Estimates from a network trained on simulations for materials that may not exist:

Calculations on monoclinic VMoO$_{5}$I in Pc with ML-r2SCAN yield a bulk modulus K of 33.0 GPa.
Calculations on monoclinic Mn$_{4}$SiO$_{4}$(TeO$_{3}$)Br$_{2}$ in P2$_{1}$/m with ML-r2SCAN+U+rVV10 yield a predicted band gap of 2.92 eV.
With ML-r2SCAN, we obtain for triclinic Ba$_{16}$Li$_{21}$SBr$_{9}$O$_{21}$ in P$\bar{1}$ a conduction-band effective mass of 0.97 mₑ.
With ML-r2SCAN, we obtain for a-HfSiO$_{4}$ with a ZnCo overlayer (remark: a learned potential made the glass; this method failed a lab check) an effective gate work function φ$_{m}$,eff of 4.04 eV.
Calculations on orthorhombic Zn$_{3}$(PO$_{4}$)$_{2}$ in Aea2 with ML-r2SCAN yield a conduction-band effective mass of 0.46 mₑ.
Calculations on monoclinic strontium copper scandium oxide (Sr$_{15}$Cu$_{8}$ScO$_{24}$) in C2 with ML-r2SCAN+U yield a shear modulus of elasticity of 59 GPa.
Calculations on a film of PtSn$_{2}$(111) on cubic GeTe(111) with ML-r2SCAN+rVV10 (remark: this method failed a lab check) yield a work of separation of 0.73 J m-2.
Calculations on Co on Si's site in SiS2 in I-42d with ML-HSE06 (remark: further charges may be stable) yield a trap level E$_{t}$ − E$_{v}$ (-1/0) of 0.97 eV.
With ML-r2SCAN, we obtain for amorphous (MgO)$_{0.55}$(SiO$_{2}$)$_{0.42}$(SrO)$_{0.03}$ (remark: a learned potential made the glass) a formation energy E$_{f}$ of -2.95 eV/atom.
Calculations on a film of Y$_{3}$GaO$_{6}$(110) on Ag$_{2}$ZnSiO$_{4}$(010) with ML-r2SCAN+rVV10 (remark: this method failed a lab check) yield a work of separation of 1.50 J m-2.
With ML-r2SCAN+rVV10 with HSE06 band edges, we obtain for a RuSe$_{2}$(100)/TiO$_{2}$(100) [P4$_{2}$/mnm] heterostructure, fit 2 a valence band discontinuity ΔE$_{v}$ (positive if higher in RuSe$_{2}$) of 1.91 eV.
With ML-r2SCAN, we obtain for Nd2Hg7 in P-3m1 (remark: 4f levels left out) a predicted band gap of 0.00 eV.